Surrogate-model predictions

{"compound": "alpha-gallium nitride", "system": "substitutional zinc impurity at the gallium site paired with interstitial potassium (Zn(Ga)–K(i))", "method": "ML-HSE06 hybrid DFT", "binding energy (positive if they attract) (between neutral defects) [eV]": 3.58}
{"compound": "wurtzite aluminum nitride", "space_group": "P6_3mc", "system": "substitutional manganese impurity at the aluminum site paired with a substitutional titanium impurity at the aluminum site (Mn(Al)–Ti(Al))", "method": "ML-estimated HSE06 hybrid DFT", "binding energy (positive if they attract) (Mn_Al(-1) + Ti_Al(+1) → Mn_Al–Ti_Al(0)) [eV]": 0.77}